{"formula": "a-ZrO2 with a crystalline Ti3ScN4 overlayer, interfacial oxygen 4.5 nm⁻²", "xc": "ML-r2SCAN", "remark": "a learned potential made the glass", "unrelaxed work of separation [J/m²]": 5.03}
{"formula": "amorphous W0.88Pb0.12O2.76", "xc": "ML-r2SCAN+rVV10", "remark": "a learned potential made the glass", "formation energy [eV/atom]": -2.21}